Surrogate-model predictions (not calculations).

CrB/BAs (001)
functional: ML-r2SCAN meta-GGA
interfacial energy: 2.4 J m-2

LaIr5/N-terminated diamond (111)
functional: ML-r2SCAN meta-GGA
interfacial energy: 4.1 J m-2

BaSi/ZnO (10-10)
functional: ML-r2SCAN meta-GGA
interfacial energy: -2.1 J m-2

Ti3Pt on ZnS(001)
functional: ML-r2SCAN meta-GGA
interfacial energy: -0.2 J m-2

NbSi2/GaSb (001)
functional: ML-r2SCAN meta-GGA
interfacial energy: 1.5 J m-2

AuCu3/Ge (111)
functional: ML-r2SCAN meta-GGA
interfacial energy: 0.7 J m-2

Ni2In3/AlP (001)
functional: ML-r2SCAN meta-GGA
interfacial energy: 1.1 J m-2

CuS/InP (001)
functional: ML-r2SCAN meta-GGA
interfacial energy: 0.3 J m-2

Ni2Ga3/6H-SiC (000-1)
functional: ML-r2SCAN meta-GGA
interfacial energy: 1.9 J m-2

Ni4B3/Ga2AsSb (110)
functional: ML-r2SCAN meta-GGA
interfacial energy: 1.0 J m-2

YCu5 on CdSe(0001)
functional: ML-r2SCAN meta-GGA
interfacial energy: -0.6 J m-2

LaIr5/Ga2AsSb (110)
functional: ML-r2SCAN meta-GGA
interfacial energy: -0.6 J m-2